Task: estimate the ML-DD-r2SCANH with spin-orbit coupling result for Ca2Tl2V4O13 (Cm).
Answer: smallest vertical gap relative to the band gap E_g, both from DD-r2SCANH 0.069 eV

Task: estimate the ML-DD-r2SCANH result for triclinic BaSrAu4F24 (P-1).
Answer: smallest vertical gap relative to the band gap E_g, both from DD-r2SCANH 0.000 eV

Q: What does ML-DD-r2SCANH with spin-orbit coupling give for triclinic Li4Cu2SbAsS8 (P1)?
A: The smallest vertical gap relative to the band gap E_g, both from DD-r2SCANH is 0.032 eV.

Q: What does ML-DD-r2SCANH with spin-orbit coupling give for tetragonal Na4RuO4 (P42/n)?
A: The smallest vertical gap relative to the band gap E_g, both from DD-r2SCANH is 0.020 eV.

Q: What does ML-DD-r2SCANH with spin-orbit coupling give for rhombohedral CsRa3NbO6 (R-3c)?
A: The smallest vertical gap relative to the band gap E_g, both from DD-r2SCANH is 0.035 eV.

Q: What does ML-DD-r2SCANH with spin-orbit coupling give for monoclinic K4PbSi2Se6 (C2)?
A: The smallest vertical gap relative to the band gap E_g, both from DD-r2SCANH is 0.107 eV.

Q: What does ML-DD-r2SCANH with spin-orbit coupling give for orthorhombic yttrium polyphosphate (C2221)?
A: The smallest vertical gap relative to the band gap E_g, both from DD-r2SCANH is 0.026 eV.

Q: What does ML-DD-r2SCANH with spin-orbit coupling give for triclinic LiUO2(VO4) (P-1)?
A: The smallest vertical gap relative to the band gap E_g, both from DD-r2SCANH is 0.021 eV.

Task: estimate the ML-DD-r2SCANH with spin-orbit coupling result for tetragonal silver gallium diselenide (P42/m).
Answer: smallest vertical gap relative to the band gap E_g, both from DD-r2SCANH 0.219 eV

Task: estimate the ML-DD-r2SCANH with spin-orbit coupling result for SbO2 (C2/c).
Answer: smallest vertical gap relative to the band gap E_g, both from DD-r2SCANH 0.090 eV

Q: What does ML-DD-r2SCANH with spin-orbit coupling give for RbSc2PS2 (P-3m1)?
A: The smallest vertical gap relative to the band gap E_g, both from DD-r2SCANH is 0.814 eV.

Task: estimate the ML-DD-r2SCANH with spin-orbit coupling result for monoclinic Cu3Zn2Ga3S8 (P21/c).
Answer: smallest vertical gap relative to the band gap E_g, both from DD-r2SCANH 0.000 eV

Task: estimate the ML-DD-r2SCANH with spin-orbit coupling result for ZnSn3Se4 (Pm).
Answer: smallest vertical gap relative to the band gap E_g, both from DD-r2SCANH 0.250 eV

Q: What does ML-DD-r2SCANH with spin-orbit coupling give for Sr2Ca3Sn2N6 (C2/c)?
A: The smallest vertical gap relative to the band gap E_g, both from DD-r2SCANH is 0.004 eV.

Q: What does ML-DD-r2SCANH with spin-orbit coupling give for CsLi2Sc4SbS9 (Ibca)?
A: The smallest vertical gap relative to the band gap E_g, both from DD-r2SCANH is 0.107 eV.

Task: estimate the ML-DD-r2SCANH with spin-orbit coupling result for Y2(TeO4)3 (R-3c).
Answer: smallest vertical gap relative to the band gap E_g, both from DD-r2SCANH 0.000 eV

Task: estimate the ML-DD-r2SCANH with spin-orbit coupling result for CsLuMgS3 (Cmcm).
Answer: smallest vertical gap relative to the band gap E_g, both from DD-r2SCANH 0.126 eV

Task: estimate the ML-DD-r2SCANH with spin-orbit coupling result for BiAl(BO3)2 (R-3).
Answer: smallest vertical gap relative to the band gap E_g, both from DD-r2SCANH 0.119 eV

Task: estimate the ML-DD-r2SCANH with spin-orbit coupling result for trigonal Ga4B2O9 (P-3c1).
Answer: smallest vertical gap relative to the band gap E_g, both from DD-r2SCANH 0.108 eV

Task: estimate the ML-DD-r2SCANH with spin-orbit coupling result for rhombohedral NaSr3NbO6 (R-3c).
Answer: smallest vertical gap relative to the band gap E_g, both from DD-r2SCANH 0.014 eV

Task: estimate the ML-DD-r2SCANH with spin-orbit coupling result for NaBeH3 (P212121).
Answer: smallest vertical gap relative to the band gap E_g, both from DD-r2SCANH 0.092 eV

Task: estimate the ML-DD-r2SCANH with spin-orbit coupling result for triclinic Cd2BaSi2O7 (P-1).
Answer: smallest vertical gap relative to the band gap E_g, both from DD-r2SCANH 0.150 eV

Q: What does ML-DD-r2SCANH with spin-orbit coupling give for orthorhombic KScZnTe3 (Cmcm)?
A: The smallest vertical gap relative to the band gap E_g, both from DD-r2SCANH is 0.022 eV.

Task: estimate the ML-DD-r2SCANH with spin-orbit coupling result for LiAg2SbTeS3 (Pc).
Answer: smallest vertical gap relative to the band gap E_g, both from DD-r2SCANH 0.015 eV

Task: estimate the ML-DD-r2SCANH with spin-orbit coupling result for cubic MgSc2O4 (Fd-3m).
Answer: smallest vertical gap relative to the band gap E_g, both from DD-r2SCANH 0.007 eV

Q: What does ML-DD-r2SCANH with spin-orbit coupling give for orthorhombic potassium trifluorozincate (P212121)?
A: The smallest vertical gap relative to the band gap E_g, both from DD-r2SCANH is 0.036 eV.

Q: What does ML-DD-r2SCANH with spin-orbit coupling give for monoclinic Li2TeS3 (Cc)?
A: The smallest vertical gap relative to the band gap E_g, both from DD-r2SCANH is 0.078 eV.

Q: What does ML-DD-r2SCANH with spin-orbit coupling give for monoclinic LiYGeWO6 (P21)?
A: The smallest vertical gap relative to the band gap E_g, both from DD-r2SCANH is 0.059 eV.

Q: What does ML-DD-r2SCANH with spin-orbit coupling give for orthorhombic Ag4Ac2O5 (Pnna)?
A: The smallest vertical gap relative to the band gap E_g, both from DD-r2SCANH is 0.030 eV.

Task: estimate the ML-DD-r2SCANH with spin-orbit coupling result for trigonal NaScCrAgSeS3 (P3m1).
Answer: smallest vertical gap relative to the band gap E_g, both from DD-r2SCANH 0.362 eV

Q: What does ML-DD-r2SCANH give for orthorhombic AlAcO3 (Pna21)?
A: The smallest vertical gap relative to the band gap E_g, both from DD-r2SCANH is 0.017 eV.

Q: What does ML-DD-r2SCANH with spin-orbit coupling give for monoclinic Sr3Ac4As6O24 (C2/c)?
A: The smallest vertical gap relative to the band gap E_g, both from DD-r2SCANH is 0.003 eV.